Estimated by a model fitted to DFT

formula, system, functional, migration barrier [eV]
3C-silicon carbide, "vacancy-assisted diffusion of substitutional Zr on C sites, singly negative", estimated r2SCAN meta-GGA, 5.5